Machine-learning estimates, not calculations

ML-r2SCAN+rVV10 run on TiSi2 (001) (Cmcm) with a NbRh3 (100) (Pm-3m) overlayer finished: ideal work of separation (W_sep) = 4.54 J/m²
ML-r2SCAN+rVV10 run on P6/mmm CoSn(20-21) on R-3c Ga2O3(10-11) (remark: this method failed a lab check: work of separation) finished: ideal work of separation (W_sep) = 1.56 J/m²
ML-r2SCAN+rVV10 run on ZnF2 (101) (P42/mnm) with a Pt3Ge (101) (I4/mcm) overlayer (remark: this method failed a lab check: work of separation) finished: ideal work of separation (W_sep) = 0.75 J/m²
ML-r2SCAN+rVV10 run on RuO2 (101) (P42/mnm) with a Pt (111) (Fm-3m) overlayer finished: ideal work of separation (W_sep) = 1.95 J/m²
ML-r2SCAN+rVV10 run on RbAu (110) (Pm-3m) with a Bi2Ru2O7 (110) (Fd-3m) overlayer (remark: this method failed a lab check: work of separation) finished: ideal work of separation (W_sep) = 0.91 J/m²
ML-r2SCAN+rVV10 run on LaVO4 (010) (P21/c) with a TaRu (110) (P4/mmm) overlayer (remark: this method failed a lab check: work of separation) finished: ideal work of separation (W_sep) = 1.98 J/m²
ML-r2SCAN+rVV10 run on Fm-3m PtIn2(111) on Pnma CaTiO3(010) (remark: this method failed a lab check: work of separation) finished: ideal work of separation (W_sep) = 0.95 J/m²
ML-r2SCAN+rVV10 run on Ag2MoO4 (110) (Fd-3m) with a LaTe (100) (Fm-3m) overlayer (remark: this method failed a lab check: work of separation) finished: ideal work of separation (W_sep) = 1.98 J/m²
ML-r2SCAN+rVV10 run on LaBO3 (011) (Pnma) with a BaCu2O2 (100) (I41/amd) overlayer finished: ideal work of separation (W_sep) = 1.38 J/m²
ML-r2SCAN+rVV10 run on TiH2 (101) (I4/mmm) with a TaN (100) (Fm-3m) overlayer finished: ideal work of separation (W_sep) = 2.2 J/m²
ML-r2SCAN+rVV10 run on Fd-3m PrPt2(110) on Fm-3m K2Te(110) (remark: this method failed a lab check: work of separation) finished: ideal work of separation (W_sep) = 0.96 J/m²
ML-r2SCAN+rVV10 run on SrTl (110) (Pm-3m) with a LuMg (100) (Pm-3m) overlayer finished: ideal work of separation (W_sep) = 1.7 J/m²
ML-r2SCAN+rVV10 run on NiMnSb (100) (F-43m) with a NbSb2 (20-1) (C2/m) overlayer finished: ideal work of separation (W_sep) = 2.16 J/m²
ML-r2SCAN+rVV10 run on Ti3AlC (100) (Pm-3m) with a Mo3Ge (110) (Pm-3n) overlayer finished: ideal work of separation (W_sep) = 4.24 J/m²
ML-r2SCAN+rVV10 run on CdBr2 (0001) (P63mc) with a SiC (111)B (F-43m) overlayer finished: ideal work of separation (W_sep) = 0.4 J/m²
ML-r2SCAN+rVV10 run on CuS2 (110) (Pa-3) with an Ir2P (110) (Fm-3m) overlayer finished: ideal work of separation (W_sep) = 2.35 J/m²
ML-r2SCAN+rVV10 run on I-4 Cu2ZnSnS4(001) on I41/amd In2S3(001) finished: ideal work of separation (W_sep) = 0.86 J/m²
ML-r2SCAN+rVV10 run on Os (10-10) (P63/mmc) with a CoGa (111) (Pm-3m) overlayer finished: ideal work of separation (W_sep) = 5.06 J/m²
ML-r2SCAN+rVV10 run on Immm Nb3B4(001) on R-3m YOF(0001) (remark: this method failed a lab check: work of separation) finished: ideal work of separation (W_sep) = 0.99 J/m²
ML-r2SCAN+rVV10 run on CoPt (001) (P4/mmm) with a Co (10-10) (P63/mmc) overlayer finished: ideal work of separation (W_sep) = 4.41 J/m²
ML-r2SCAN+rVV10 run on PtTe2 (0001) (P-3m1) with a Bi2Ru2O7 (111) (Fd-3m) overlayer finished: ideal work of separation (W_sep) = 0.59 J/m²
ML-r2SCAN+rVV10 run on CdS (10-10) (P63mc) with a Nb3B4 (001) (Immm) overlayer (remark: this method failed a lab check: work of separation) finished: ideal work of separation (W_sep) = 1.82 J/m²
ML-r2SCAN+rVV10 run on PdTe (10-10) (P63/mmc) with a Co2FeAl (100) (Fm-3m) overlayer finished: ideal work of separation (W_sep) = 2.37 J/m²
ML-r2SCAN+rVV10 run on ZrIr3 (111) (Pm-3m) with a TaS2 (0001) (P63/mmc) overlayer finished: ideal work of separation (W_sep) = 2.58 J/m²